We used a machine-learned model to estimate what the named method would give for every value below; these are not calculations or measurements. Some random noise has been added.

For the Ni_i defect at the interface between Mg and SiGe (001) (remark: an idealized interface), we find the ML-predicted r²SCAN segregation energy (minimum dopant energy over interface sites minus its energy within the semiconductor) to be -1.55 eV.
In ML-predicted r²SCAN, the segregation energy (final minus initial energy as the dopant leaves the semiconductor interior for the best interface site) associated with TaRu on Ge (001) with the magnesium-on-Ge substitution at the interface (remark: an idealized interface) is -2.7 eV.
The binding energy (positive if they attract) (between neutral defects) for a fluorine–hydrogen defect pair (F_i–H_Ge) in zinc blende Si0.5Ge0.5 (ordered alloy), according to ML-predicted HSE, is about 2.0 eV.
In the ML-predicted r²SCAN description of an extra iron atom between lattice sites at the Si (111) face beneath a layer of ZrGe (remark: an idealized interface), the interface segregation energy is -2.1 eV.
Here the relaxed work of separation (cost per unit area of detaching the film, with the impurity on the more favourable face) for BaF2 (111) (fluorite structure) covered first with chlorine impurities at 1.2e15 cm⁻² and then with Ag (001) (remark: this method failed a lab check: a work of adhesion's change between two substrates) is given by ML-predicted r2SCAN+rVV10 as about 0.40 J/m2.
Using ML-predicted r²SCAN, we find that the interfacial work of separation for B-terminated YB2 (0001) (aluminium diboride structure) coated with NiAl (110), with nitrogen at an areal density of 11.7 nm^-2 at the boundary (remark: not checked against measurements) is 1.2 J/m2.
Checked the ML-predicted r²SCAN minimum segregation energy (interface minus semiconductor interior, at the most favourable site) for one beryllium atom in place of a host Si atom at an interface site in the TaPt2 (relaxed from COD 1523693)/Si (001) stack (remark: an idealized interface) and got -1.80 eV.
Using ML-predicted HSE, we find that the binding energy of the complex for neutral defects (energy released on pairing) for a pair made of interstitial Zr and interstitial F (Zr_i–F_i) in diamond-cubic Ge is about 2.0 eV.
For the segregation energy (minimum dopant energy over interface sites minus its energy within the semiconductor) for zinc occupying one Si site at the interface that Si (110) forms with TaIr3 (remark: an idealized interface), the ML-predicted r²SCAN value is -2.00 eV.
The value we adopt for the ML-predicted HSE binding energy (energy released when two neutral defects form a neutral pair) of a single calcium atom replacing Mo in the first coordination shell of a vacancy left by a missing Se atom in 1L-MoSe2 is about 2.40 eV.
